* melt-quenched amorphous 51.5GeO₂–45.4SiO₂–3.1P₂O₅ (mol%): ML-r2SCAN (remark: a learned potential made the glass) static dielectric constant 4.70
* cesium vanadium bromide CsV₂Br₈ in P1̄, No. 2: ML-r²SCAN+U+rVV10 plasma frequency 0.48 eV
* lithium aluminum ruthenium oxide Li₄AlRuO₆ in C2, No. 5, Li-on-Al antisite (Li_Al): ML-DD-RSH-CAM (remark: further charges may be stable) transition level above valence band (+1/0) 1.15 eV
* NiIn₂P₂Se₇S₂ in C2, No. 5: ML-r²SCAN+rVV10 shear modulus 13.5 GPa
* Sn6Te3SeO2 in C2/m: ML-r²SCAN+rVV10 bulk modulus 42.8 GPa
* LaSn₃ in contact with Cd₂SeTe (110): ML-r2SCAN interface energy -0.31 J/m²
* trigonal HfTe₂ (0001) on hexagonal MnSb (101̄0): ML-r²SCAN+rVV10 (remark: this method failed a lab check) work of separation 0.27 J/m²
* melt-quenched amorphous Ge₁₀Sb₁₈Se₃₀Te₄₂: ML-r²SCAN+D3 (remark: a learned potential made the glass) formation energy -0.04 eV/atom
* Sr₀.₈Si₀.₂O₁.₂/Si₃Ge interface: ML-r²SCAN with hybrid band edges (remark: a learned potential made the glass; this method failed a lab check) electron barrier 1.62 eV
* melt-quenched amorphous 55Al₂O₃–31Y₂O₃–14Ta₂O₅ (mol%): an ML model of a learned potential density 4.70 g/cm³
* potassium zinc arsenide K₄ZnAs₂ in R3̄m, No. 166, substitutional Sm impurity at the Zn site (Sm_Zn), in the growth regime where the defect forms most readily: ML-r²SCAN+rVV10 with HSE06 band edges (remark: further charges may be stable) formation energy with Fermi level in mid gap 1.51 eV
* ordered Hf₂CTe₀.₅Se₀.₅ in Cmmm, No. 65: ML-r2SCAN shear modulus 100 GPa
* amorphous Si55Y37Sr8 oxide: ML-HSE06 (remark: a learned potential made the glass) estimated gap with tail states 5.68 eV
* intermetallic Y₃IrIn(1 3 3) surface in Fmmm, No. 69: ML-r2SCAN surface energy 1.03 J/m2
* cesium thulium zinc sulfide CsTmZnS₃ in Cmcm, No. 63, calculated at 300 K: ML-r²SCAN+rVV10 isotopically pure lattice thermal conductivity 2.44 W/(m K)
* Ru₆Mo₂TaSr₃O₁₈ in I4₁/amd, No. 141: ML-r²SCAN+U estimated band gap 0.00 eV
* strontium chromium sulfide SrCr₂S₄ in C2/m, No. 12: ML-r²SCAN+rVV10 shear modulus 38.1 GPa
* zinc gallium telluride ZnGa₂Te₄ in P2₁2₁2₁, No. 19: ML-G0W0 with spin-orbit coupling estimated band gap 1.70 eV
* Ga₃K₃H₃₀I₆N₁₆ in I2₁2₁2₁, No. 24: ML-r²SCAN+rVV10 hole mass 4.7 m_e
* interface of LaGaO₃ with KₓAg₁₋ₓTaO₃ (x = 0.5) (substrate: NaTaO₃(001)): an ML model of a dielectric-dependent hybrid+SOC (remark: this method failed a lab check) electron barrier from the first layer into the second -1.99 eV
* Fm-3m Au(110) on Pnna BiTaO4(010): ML-r²SCAN+rVV10 with HSE06 band edges (remark: this method failed a lab check) electron barrier 2.17 eV
* titanium rhenium boride TiReB in Cmcm, No. 63, (0 2 1) surface plane: ML-RPBE adsorption energy of CO by RPBE -2.25 eV
* tetragonal Sr₂ZnN₂ (110) on a hexagonal CuI (112̄0) substrate: ML-r²SCAN+rVV10 with HSE06 band edges valence offset (film less substrate) -0.18 eV
* HfH₂S in Pmmn, No. 59: ML-r2SCAN energy of formation -0.91 eV/atom